Surrogate-model predictions

Q: What does estimated r²SCAN+rVV10 give for Al3Sc(111) on YTaO4(010) (M′-fergusonite structure) (remark: this method failed a lab check: a work of adhesion's change between two substrates)?
A: The work of separation is 0.97 J/m².

Task: estimate the estimated r²SCAN+rVV10 result for a hexagonal Nb3Se4(10-10)/tetragonal K2PtCl4(001) stack (remark: this method failed a lab check: work of separation).
Answer: work of separation 0.81 J/m²